Estimates from a network trained on simulations (not first-principles results).

When SGeN$_2$ (space group P6$_3$/mmc) is calculated with ML-r²SCAN, the in-plane (ab) hole effective mass is 1.1 m_0. We ran ML-r²SCAN on CaIrH$_6$ (space group R-3m) and found that its in-plane (ab) hole effective mass is 0.9 m_0.